Machine-learning estimates:

Compound & Space group & System & Theory & Remark & Result \\
\hline
I-42d CuGaS2(110) on Cmcm SnSe(010), fit 2 & - & - & ML-r²SCAN+rVV10 with HSE06 band edges & - & valence offset (film less substrate) -0.69 eV \\
F$_{3}$IrSn$_{3}$ & R-3c & Li at the F position ($\mathrm{Li_{F}}$), growth conditions giving the lowest defect formation energy & ML-r²SCAN with HSE06 band edges & further charges may be stable & formation energy with Fermi level in mid gap 1.31 eV \\